Rough figures, taken from calculations and perturbed at random

When W on In's site next to Zr on In's site in bixbyite In2O3 (Ia-3) is calculated with approximate HSE, the binding energy E$_b$ (E$_F$ at the CBM, positive means attraction) is -0.4 eV.